# Values estimated by a neural network for possibly hypothetical materials (not first-principles results)

Calculations on amorphous Si65Al31Y4 oxide with ML-DFT (r2SCAN) (remark: a learned potential made the glass) yield an estimated band gap (tail states included) of 4.7 eV.
Calculations on a-Si-La-Y-O (cation ratio Si:La:Y = 58:25:17) with ML-DFT (r2SCAN) (remark: a learned potential made the glass) yield an estimated band gap (tail states included) of 4.6 eV.
With ML-hybrid DFT (HSE06), we obtain for amorphous La69Sc19Mg12 oxide (remark: a learned potential made the glass) an estimated band gap (tail states included) of 4.7 eV.
Calculations on amorphous As23Te45Se32 with ML-r2SCAN+D3 (remark: a learned potential made the glass) yield an estimated E_gap (excl. tail states) of 1.1 eV.
Calculations on amorphous Si89Y11 oxynitride with 18% N with ML-hybrid DFT (HSE06) (remark: a learned potential made the glass) yield an estimated band gap (tail states included) of 4.8 eV.
With ML-hybrid DFT (HSE06), we obtain for amorphous Si37Al34La29 oxide (remark: a learned potential made the glass) an estimated band gap (tail states included) of 5.6 eV.
Calculations on a-(Sc0.93Y0.07)2O3 with ML-hybrid DFT (HSE06) (remark: a learned potential made the glass) yield an estimated band gap (tail states included) of 5.0 eV.
Calculations on a-Mg21.2Si20.4O51.4N7 with ML-DFT (r2SCAN) (remark: a learned potential made the glass) yield an estimated band gap (tail states included) of 3.6 eV.
With ML-hybrid DFT (HSE06), we obtain for amorphous arsenic-antimony-selenium (55 at.% As, 3 at.% Sb and 42 at.% Se) (remark: a learned potential made the glass) an estimated E_gap (excl. tail states) of 1.9 eV.
With ML-r2SCAN+D3, we obtain for amorphous Ge30As25S45 (remark: a learned potential made the glass) an estimated E_gap (excl. tail states) of 1.7 eV.
Calculations on a-Si19.5Ta10.9Mg2.6O62.9N4 with ML-hybrid DFT (HSE06) (remark: a learned potential made the glass) yield an estimated band gap (tail states included) of 4.3 eV.
Calculations on amorphous lanthanum-germanium-tellurium-selenium (23 at.% La, 27 at.% Ge, 17 at.% Te and 33 at.% Se) with ML-hybrid DFT (HSE06) (remark: a learned potential made the glass) yield an estimated E_gap (excl. tail states) of 2.2 eV.
With ML-hybrid DFT (HSE06), we obtain for a-Si-Ti-Sr-O (cation ratio Si:Ti:Sr = 59:32:9) (remark: a learned potential made the glass) an estimated band gap (tail states included) of 4.6 eV.
With ML-DFT (r2SCAN), we obtain for a-Si19.9Y10.1Ta4.9O61.2N3.9 (remark: a learned potential made the glass) an estimated band gap (tail states included) of 3.7 eV.
With ML-r2SCAN+D3, we obtain for amorphous Ga12Sb11Ge64S13 (remark: a learned potential made the glass) an estimated E_gap (excl. tail states) of 1.3 eV.
With ML-hybrid DFT (HSE06), we obtain for amorphous germanium-antimony-sulfur (16 at.% Ge, 73 at.% Sb and 11 at.% S) (remark: a learned potential made the glass) an estimated E_gap (excl. tail states) of 1.2 eV.